Rough figures, taken from calculations and perturbed at random.

Estimated VBO (WSi2N4 relative to BiOI) for the 2D heterostructure BiOI/WSi2N4 (remark: this method failed a lab check: barrier for holes) (approximate r²SCAN+rVV10 with HSE06 band edges): 0.87 eV.
In the case of the 2D heterostructure HfSe2/MoSi2N4, the CBO (HfSe2 relative to MoSi2N4) from approximate r²SCAN+rVV10 with HSE06 band edges is -1.3 eV.
Method: approximate r²SCAN with HSE06 band edges; property: electron injection barrier; structure: a Ni3Ge/β-Ga2O3(100) stack (remark: this method failed its lab check); value: 0.4 eV.
For the VBO (Ca2SnO4 relative to CuInS2) for Pbam Ca2SnO4(111) on an I-42d CuInS2(101) substrate, the approximate r²SCAN+rVV10 with HSE06 band edges value is -2.61 eV.
Within approximate r2SCAN, the ΔE relative to the closest pair (lowest found, q = -2, d = 5.01 Å) for the (S_As + V_Ga) complex in CuAu-type InGaAs2 (an ordered alloy) comes to 0.97 eV.
Applied to Fm-3m HfO2(110) on F-43m GaSb(110), approximate r²SCAN+rVV10 with HSE06 band edges gives the CBO (HfO2 relative to GaSb) as 1.2 eV.
The approximate r2SCAN value of the energy of vacancy formation for Zr migration by the vacancy mechanism in Ta (Im-3m, bcc, on Ta's site, paired with a vacancy of Ta) is 2.96 eV.
When the (B_Si + V_N) complex in sinoite (disilicon dinitride oxide) (remark: B_Si–v_N(+2) can rearrange into a lower defect; B_Si–v_N can rearrange into a lower defect) is treated with approximate HSE06, the (2+/0) thermodynamic transition level above the valence band edge is 1.48 eV.
